Compound & Symmetry & Theory & Formation enthalpy [eV/atom] \\
\hline
AgCu3InAl3 & P4/mmm & ML-DFT (r2SCAN) & -0.1 \\